Surrogate-model predictions

## Fm-3m Co(100) on P-62m TaN(11-20)
ML-predicted r²SCAN+rVV10 results
ideal work of separation: 3.06 J m-2

## MgTiO3(0001) on ε-GaSe(0001)
ML-predicted r²SCAN+rVV10 results
ideal work of separation: 0.36 J m-2

## SrGa4(103) on BaCeO3(010)
ML-predicted r²SCAN+rVV10 results
remark: this method failed a lab check: work of separation
ideal work of separation: 1.13 J m-2

## Nb2C(201) on MoB2(01-12)
ML-predicted r²SCAN+rVV10 results
ideal work of separation: 5.57 J m-2

## Cr3Si(100) on Ni3Se2(01-12)
ML-predicted r²SCAN+rVV10 results
ideal work of separation: 2.99 J m-2

## Ti3Al(10-10) on MgAg(110)
ML-predicted r²SCAN+rVV10 results
ideal work of separation: 2.7 J m-2

## Pb2OClF(010) on SnF4(001)
ML-predicted r²SCAN+rVV10 results
ideal work of separation: 0.24 J m-2

## SrSi6N8(010) on SiO2(001) [P4_32_12]
ML-predicted r²SCAN+rVV10 results
ideal work of separation: 2.89 J m-2

## Tm(0001) on Ni3Se2(10-11)
ML-predicted r²SCAN+rVV10 results
ideal work of separation: 3.15 J m-2

## Gd2BiO2(001) on Pb(100)
ML-predicted r²SCAN+rVV10 results
ideal work of separation: 1.48 J m-2

## Co(0001) on IrO2(101) (rutile structure)
ML-predicted r²SCAN+rVV10 results
remark: this method has passed no lab check, and failed one on pairs that react
ideal work of separation: 3.27 J m-2

## rhombohedral Ga2O3(01-12) on B6O(01-12)
ML-predicted r²SCAN+rVV10 results
ideal work of separation: 3.05 J m-2

## Nb5Te4(110) on BaNb4O6(100)
ML-predicted r²SCAN+rVV10 results
ideal work of separation: 1.27 J m-2

## I4/mmm WSi2(110) on Fm-3m Li2S(111)
ML-predicted r²SCAN+rVV10 results
remark: this method failed a lab check: work of separation
ideal work of separation: 0.69 J m-2

## Fd-3m YNi2(111) on Fm-3m NdSe(100)
ML-predicted r²SCAN+rVV10 results
ideal work of separation: 1.87 J m-2

## MoSe2(0001) on NaYS2(0001)
ML-predicted r²SCAN+rVV10 results
ideal work of separation: 0.28 J m-2

## V(110)/O-ended PdCoO2(0001) (delafossite structure)
ML-predicted r²SCAN+rVV10 results
remark: this method has passed no lab check, and failed one on pairs that react
ideal work of separation: 6.38 J m-2

## ScGe2(010) on CsAu(100)
ML-predicted r²SCAN+rVV10 results
remark: this method failed a lab check: work of separation
ideal work of separation: 1.14 J m-2

## FeNi3(111) on MgO2H2(0001)
ML-predicted r²SCAN+rVV10 results
remark: this method failed a lab check: work of separation
ideal work of separation: 0.45 J m-2

## P-3m1 MgBr2(0001) on C2/m Gd3BiO3(20-1)
ML-predicted r²SCAN+rVV10 results
ideal work of separation: 0.73 J m-2

## I41/amd Mo2N(001) on I4/mcm SrS2(001)
ML-predicted r²SCAN+rVV10 results
remark: this method failed a lab check: work of separation
ideal work of separation: 3.04 J m-2

## ScPt3(100) on NaYS2(0001)
ML-predicted r²SCAN+rVV10 results
remark: this method failed a lab check: work of separation
ideal work of separation: 0.54 J m-2

## Al(111) on YPt2(110)
ML-predicted r²SCAN+rVV10 results
ideal work of separation: 3.29 J m-2

## I4/m Nb4N5(001) on Im-3m Cr(100)
ML-predicted r²SCAN+rVV10 results
ideal work of separation: 2.53 J m-2